Estimated by a model fitted to DFT

Crystal; Functional; Remark; Work of separation [J/m²]
Ni₃P(110) on a SnTe(100) substrate; ML-estimated r²SCAN+rVV10; this method failed a lab check: work of separation; 1.41
Al(100) on a CdSnAs₂(100) substrate; ML-estimated r²SCAN+rVV10; this method failed a lab check: work of separation; 0.92
P63mc InN(10-10) on I4/mcm SrS2(112); ML-estimated r²SCAN+rVV10; -; 1.76
TaNi₃(100) on a RuAl₂(111) substrate; ML-estimated r²SCAN+rVV10; this method failed a lab check: work of separation; 3.68
I-42m Ag2ZnSnS4(001) on Pnma Cs2S(100); ML-estimated r²SCAN+rVV10; -; 0.8
Bi₃Se₄(0001) on a NbAs₂(201̄) substrate; ML-estimated r²SCAN+rVV10; -; 0.74
Pnnm CrB4(001) on Im-3m Ta(111); ML-estimated r²SCAN+rVV10; -; 5.01
Pnma SrRuO3(010) on I-4 Cu2ZnSnS4(100); ML-estimated r²SCAN+rVV10; this method failed a lab check: work of separation; 1.35